Approximate values from a learned model:

* tetragonal Pd3Au2Zn (P4/mmm): ML-DFT-r2SCAN cohesive energy per atom 3.7 eV/atom